All results below come from a machine-learned surrogate that estimates what the named method would give; none is a calculation or measurement. Some random noise has been added.

[ML-r2SCAN] The relaxed work of separation for an overlayer of Cu(111) on rutile-type RuO2(110) with O at a coverage of 2/3 ML at the buried interface (remark: not checked against measurements) is 1.8 J/m2.
In the case of a single Cr atom replacing Si in the first coordination shell of Cu substituting for Si in SiGe, ordered as zinc blende (the real alloy is random), the binding energy (separated minus paired, all defects neutral) from ML-HSE06 is about 0.69 eV.
Using ML-r2SCAN+rVV10, we find that the relaxed work of adhesion for the Ag(001)/BeAl2O4(100) (olivine structure) stack with Mg at 4.1 atoms per nm² between the layers (remark: this method failed a lab check: a work of adhesion's change between two substrates) is about 2.2 J/m2.
Density functional theory with ML-HSE06 puts the binding energy (energy released when two neutral defects form a neutral pair) for a single B interstitial and an interstitial Co atom on neighbouring sites in θ-Al2O3 at 2.4 eV.
For amorphous Ga0.9Al0.1O1.5 on Si(001) with substitutional S at the interface (remark: an idealized interface; a learned potential made the glass), ML-r2SCAN gives the bulk-to-interface transfer energy (dopant energy at the best interface site minus that in the semiconductor) as about -1.9 eV.
In ML-HSE06, the defect-defect binding energy associated with the first-neighbour pair formed by substitutional Cl on the S site and Sb at a site normally held by S in bulk 2H-WS2 (remark: all defects neutral) is about 1.1 eV.
The predicted separation energy per unit area (after relaxation, impurity kept on the side that minimizes the energy) for Au(111) in contact with Re-ended ReB2(0001) (rhenium diboride structure) across an interface containing F at a dose of 9.8e14 cm^-2 (remark: this method has passed no lab check, and failed one on pairs that react), using ML-r2SCAN+rVV10, is 0.29 J/m².
The ML-r2SCAN value of the segregation energy (final minus initial energy as the dopant leaves the semiconductor interior for the best interface site) for the Cr_i defect at the interface of Os (hcp) on Si(110) (remark: an idealized interface) is -1.92 eV.
Note that the ML-r2SCAN segregation energy (negative when the best interface site is more stable than a site inside the semiconductor) for the Na_i defect located at the Si(110)/HfN boundary (remark: an idealized interface) is about -0.4 eV.
Checked the ML-r2SCAN+rVV10 work of separation (relaxed separated slabs minus the joined interface, per unit area, with the impurity on its preferred side) for the Cu(111)/RuO2(110) (rutile structure) interface with 12.8 atoms/nm² of B (remark: this method has passed no lab check, and failed one on pairs that react) and got about 2.21 J/m2.
According to ML-HSE06, the pair dissociation energy (energy needed to split the neutral pair into isolated neutral defects) for a single Co atom replacing Si with a single Pd interstitial as its nearest neighbour in Si equals 1.6 eV.
Result for the 1NN complex of an interstitial Al atom with a single Cr interstitial in Ge (remark: all defects neutral), ML-HSE06 level, pairwise binding energy: 1.2 eV.
Property: binding energy (drop in energy from two distant neutral defects to one neutral pair); system: Al occupying one Si site and Pt substituting for Ge side by side in SiGe, ordered as zinc blende (the real alloy is random); ML-HSE06 value: 0.6 eV.
Evaluating the pair stabilization energy (energy saved by combining two neutral defects into a neutral complex) for one O atom in place of a host Ge atom next to the F interstitial in SiGe with ML-HSE06 gives about 2.55 eV.
Density functional theory with ML-r2SCAN+rVV10 puts the relaxed separation work (lower of the values for leaving the impurity on the film or on the substrate) for Mo(110) on NbB(111) (CrB structure) with an amount of S equivalent to 0.67 ML where the two meet (remark: this method has passed no lab check, and failed one on pairs that react) at about 1.7 J/m2.
